A fitted model's guesses for known or invented materials

Sc₂Mn₄Ge₂B₆Pt (space group No. 65) by ML-r²SCAN => Poisson's ratio 0.215
V₂Ca₅O₁₀ (space group No. 14) by ML-r2SCAN+U => Poisson's ratio 0.288
LiAlC₂N₄ (space group No. 60) by ML-r²SCAN => Poisson's ratio 0.288
Sc4InC2Te (space group P-6m2) by ML-r²SCAN => Poisson's ratio 0.236
Ag₄Ni₄CoFeTi₅Zr₅ (space group No. 123) by ML-r²SCAN => Poisson's ratio 0.345
Si3Te2 (space group Cmcm) by ML-r²SCAN => Poisson's ratio 0.240
Rh₃Ru₂Ge (space group No. 141) by ML-r²SCAN => Poisson's ratio 0.289
Mn₅Mg₂ (space group No. 139) by ML-r²SCAN => Poisson's ratio 0.194